Surrogate-model predictions

formula & method & remark & result \\
\hline
Cu(100) [Fm-3m]/FeAl6(100) [Cmcm] interface & ML-predicted r2SCAN+rVV10 & - & ideal work of separation (W_sep) 2.8 J/m^2 \\
Cd(0001) [P6_3/mmc]/RbDyO2(10-14) [R-3m] interface & ML-predicted r2SCAN+rVV10 & this method failed a lab check: work of separation & ideal work of separation (W_sep) 0.6 J/m^2 \\
P-31m Ta2N(11-2-1) on Pbcm PbO(100) & ML-predicted r2SCAN+rVV10 & this method failed a lab check: work of separation & ideal work of separation (W_sep) 0.8 J/m^2 \\
NiTe2(0001) [P-3m1]/FeSn(0001) [P6/mmm] interface & ML-predicted r2SCAN+rVV10 & - & ideal work of separation (W_sep) 1.5 J/m^2 \\
Pm-3m YZn(110) on Pm-3m ZrRu(111) & ML-predicted r2SCAN+rVV10 & - & ideal work of separation (W_sep) 3.6 J/m^2 \\
Fm-3m InTe(111) on Fm-3m CoSi2(111) & ML-predicted r2SCAN+rVV10 & - & ideal work of separation (W_sep) 1.3 J/m^2 \\
Zr5Si3(10-10) [P6_3/mcm]/CrB4(101) [Pnnm] interface & ML-predicted r2SCAN+rVV10 & - & ideal work of separation (W_sep) 3.8 J/m^2 \\
ZrTe3(10-1) [P2_1/m]/ThNiSn(110) [F-43m] interface & ML-predicted r2SCAN+rVV10 & this method failed a lab check: work of separation & ideal work of separation (W_sep) 1.8 J/m^2 \\
Pt3Sn(111) on BaO-ended BaZrO3(001) & ML-predicted r2SCAN+rVV10 & this method failed a lab check: a work of adhesion's change between two substrates & separation work 0.9 J/m^2 \\
P6422 TaSi2(10-10) on P63/mmc Pt2Si3(0001) & ML-predicted r2SCAN+rVV10 & - & ideal work of separation (W_sep) 3.2 J/m^2 \\
Pt3Ge2(101) [Pnma]/PdCu3(100) [Pm-3m] interface & ML-predicted r2SCAN+rVV10 & - & ideal work of separation (W_sep) 2.8 J/m^2 \\
Tb2O2Te(103) [I4/mmm]/PbF2(110) [Fm-3m] interface & ML-predicted r2SCAN+rVV10 & - & ideal work of separation (W_sep) 1 J/m^2 \\
ZrO2(101) [P4_2/nmc]/BaCO3(001) [Pnma] interface & ML-predicted r2SCAN+rVV10 & - & ideal work of separation (W_sep) 0.4 J/m^2 \\
Pm-3m PrMg(100) on Pnnm NiSb2(010) & ML-predicted r2SCAN+rVV10 & - & ideal work of separation (W_sep) 2.7 J/m^2 \\
Cmcm YSi(010) on I4/mmm La2O2Te(102) & ML-predicted r2SCAN+rVV10 & this method failed a lab check: work of separation & ideal work of separation (W_sep) 1.2 J/m^2 \\
I-42d AgAlSe2(101) on I-42d MgGeP2(101) & ML-predicted r2SCAN+rVV10 & - & ideal work of separation (W_sep) 1 J/m^2 \\
Pm-3m TaIr3(111) on P6/mmm YB2(11-20) & ML-predicted r2SCAN+rVV10 & - & ideal work of separation (W_sep) 3.7 J/m^2 \\
ZnGa2Te4(100) [I-4]/Ba2SnO4(001) [I4/mmm] interface & ML-predicted r2SCAN+rVV10 & - & ideal work of separation (W_sep) 0.3 J/m^2 \\
Al(111) [Fm-3m]/TaSb2(10-1) [C2/m] interface & ML-predicted r2SCAN+rVV10 & - & ideal work of separation (W_sep) 1 J/m^2 \\
Fe(110) on WSi2(110) & ML-predicted r2SCAN+rVV10 & this method has passed no lab check, and failed one on pairs that react & separation work 4.6 J/m^2 \\
CrO2(101) [P4_2/mnm]/Ti(10-10) [P6_3/mmc] interface & ML-predicted r2SCAN+rVV10 & - & ideal work of separation (W_sep) 5.7 J/m^2 \\
Im-3m Ta(111) on P63/mmc PtSn(10-10) & ML-predicted r2SCAN+rVV10 & - & ideal work of separation (W_sep) 3.4 J/m^2 \\
LaOBr(001) [P4/nmm]/Ag2SiS3(001) [P2_1/c] interface & ML-predicted r2SCAN+rVV10 & - & ideal work of separation (W_sep) 0.2 J/m^2 \\
Pm-3m VTc(111) on P-3m1 SrZn2P2(0001) & ML-predicted r2SCAN+rVV10 & this method failed a lab check: work of separation & ideal work of separation (W_sep) 3.3 J/m^2 \\
ZrPtGe(001) [Pnma]/Tm(0001) [P6_3/mmc] interface & ML-predicted r2SCAN+rVV10 & - & ideal work of separation (W_sep) 3.7 J/m^2 \\
In(001) [I4/mmm]/HfGe2(001) [Cmcm] interface & ML-predicted r2SCAN+rVV10 & - & ideal work of separation (W_sep) 1.4 J/m^2 \\
Pmmn Ag3Sn(100) on Fm-3m Li2Te(111) & ML-predicted r2SCAN+rVV10 & this method failed a lab check: work of separation & ideal work of separation (W_sep) 0.5 J/m^2 \\
Sr2Nb5O9(001) [P4/mmm]/Ti3AlN(100) [Pm-3m] interface & ML-predicted r2SCAN+rVV10 & - & ideal work of separation (W_sep) 3.1 J/m^2 \\
ScTe(10-10) [P6_3/mmc]/BPO4(100) [I-4] interface & ML-predicted r2SCAN+rVV10 & this method failed a lab check: work of separation & ideal work of separation (W_sep) 0.8 J/m^2 \\
YIr2(100) [Fd-3m]/GaP(110) [F-43m] interface & ML-predicted r2SCAN+rVV10 & this method failed a lab check: work of separation & ideal work of separation (W_sep) 2.4 J/m^2 \\
P6/mmm VB2(10-11) on R-3c TeO3(11-20) & ML-predicted r2SCAN+rVV10 & this method failed a lab check: work of separation & ideal work of separation (W_sep) 4.6 J/m^2 \\
Im-3m W(100) on P-421m AgYTe2(101) & ML-predicted r2SCAN+rVV10 & this method failed a lab check: work of separation & ideal work of separation (W_sep) 2.2 J/m^2 \\